Estimated by a model fitted to DFT

Compound & Space group & Case & Method & Remark & Result \\
\hline
zinc-blende GaAs & - & one Si atom in place of a host Ga atom with the Mo-on-Ga substitution as its nearest neighbour & surrogate HSE06 & shallow levels aren't counted & depth of the +2/+1 level below the CBM 0.87 eV \\
YOF & - & interstitially diffusing Sn in charge state 0, rhombohedral & ML-estimated HSE06 & - & energy barrier for diffusion (excluding formation) 1.42 eV \\
wurtzite AlN & - & Mn substituting for Al beside a C_N substitution & ML-predicted HSE06 & - & reaction energy gain for C_N(-1) + Mn_Al(-1) → C_N–Mn_Al(-2) -0.81 eV \\
germanium & - & complex of Cl substituting for Ge and the Be_i defect at nearest-neighbour separation & ML-HSE06 & - & energy lowering upon pairing, Cl_Ge(0) + Be_i(0) → Cl_Ge–Be_i(0) 1.76 eV \\
cubic GaP & - & Cl on the P site beside As replacing a P atom & ML-predicted HSE06 & shallow levels aren't counted & position of the +1/0 level above the VBM 1.51 eV \\
ZrO2 & P42/nmc & Mn_int with charge +2, tetragonal & estimated r2SCAN & - & kinetic barrier to long-range diffusion 2.16 eV \\
m-HfO2 & - & substitutional Se on the O sublattice paired with a Na interstitial & surrogate HSE06 & - & fixed-charge binding energy for Se_O(0) + Na_i(-1) → Se_O–Na_i(-1) 0.55 eV \\
zinc-blende InP & - & Si on P's site next to interstitial Cl & surrogate HSE06 & - & complex binding energy with E_F at the valence band's top 0.83 eV \\
β-Ga2O3 & - & nearest-neighbor pair of a Mn interstitial and a Sb_Ga substitution & estimated HSE06 & - & binding energy of the pair in charge state +1 0.33 eV \\
ZnS & F-43m & Be(i)(+2), zinc-blende & estimated HSE06 & - & diffusion barrier 0.85 eV \\
In2O3 & Ia-3 & W(i) [+2], bixbyite & surrogate r2SCAN & - & energy barrier for diffusion (excluding formation) 2.13 eV \\
zinc-blende SiC & - & In at a site normally held by Si with the Ga_Si substitutional defect as its nearest neighbour & ML-HSE06 & shallow levels aren't counted & thermodynamic charge transition level (-1/-2) from the valence band 0.95 eV \\
α-Al2O3 & - & Zn replacing an Al atom next to an O atom at an interstitial site & ML-estimated HSE06 & shallow levels aren't counted & transition level above valence band (0/-1) 1.93 eV \\
hexagonal La2O3 & - & one Cl atom in an interstitial position in the first coordination shell of C occupying one La site & estimated HSE06 & shallow levels aren't counted & ε(+4/+3) − E_V 0.5 eV \\
ZnSe & - & +1 state of As_i, zinc-blende & estimated r2SCAN & - & diffusion barrier 0.56 eV \\
β-Si3N4 & - & complex of Ca on the Si site and substitutional Y on the Si sublattice & ML-estimated HSE06 & shallow levels aren't counted & transition level above valence band (-1/-2) 1.98 eV \\